A fitted model's guesses for real and hypothetical materials (not simulated directly).

Crystal, Symmetry, System, Method, Result
MgCuO2, C2/m, -, ML-r2SCAN+U and HSE06, highest polar longitudinal frequency 678 cm-1
Rb3VBr6, Fm-3m, -, ML-r2SCAN+U+rVV10, predicted band gap with spin-orbit coupling 1.5 eV
MgGeTeO6, P42nm, at 300 K, ML-r2SCAN+U, lattice thermal conductivity 24 W/(m K)
Mg2CoSi2, C2/m, -, ML-DFT-r2SCAN, mean phonon frequency 251 cm-1
Ni5Mn2O18P4, C2, -, ML-r2SCAN+U shifted to the HSE06 gap, refractive index at long wavelengths 1.9
Zr2BiO4, C2/m, -, ML-DFT-r2SCAN, volume 16 Å³/atom
SnGa4O8, I-42m, -, ML-DFT-r2SCAN, elastic constant (C44) 66 GPa
BiP3, P-43n, -, ML-DFT-r2SCAN, mean phonon frequency 224 cm-1